compound  symmetry  functional  ΔHf [eV atom⁻¹]
NiGaSn  P422  ML-r2SCAN  -0.16